# Predictions of a model fitted to DFT for possibly hypothetical materials

1. Tl(0001)/LiYF<sub>4</sub>(112): ML-r2SCAN+rVV10 (remark: this method failed a lab check) work of separation 0.27 J/m²